Estimated by a model fitted to DFT

m-ZrO2, B_Zr-Sr_Zr pair / surrogate HSE06 / association energy for B_Zr(-1) + Sr_Zr(0) → B_Zr–Sr_Zr(-1): 1.94 eV
HfO2 (Pca21), complex of N in place of one O atom and a F atom at an interstitial site / ML-HSE06 (remark: shallow levels aren't counted) / energy of the +3/+2 transition above the valence band top: 1.51 eV
θ-Al2O3, complex of a V_Al vacancy and a Li_i interstitial / ML-estimated HSE06 (remark: shallow levels aren't counted) / location of ε(-1/-2) above the valence band edge: 1.67 eV
3C-SiC (F-43m), F_i interstitial beside an Au_C substitution / ML-HSE06 (remark: shallow levels aren't counted) / thermodynamic +2/+1 level above the valence band: 0.32 eV
hexagonal GaN, nearest-neighbour configuration of a single C atom replacing N and interstitial Mn / estimated HSE06 / fixed-charge binding energy (q = +2): 2.24 eV
wurtzite AlN, Ti replacing an Al atom paired with a Li_i interstitial / surrogate HSE06 / complex binding energy for total charge +2: -0.47 eV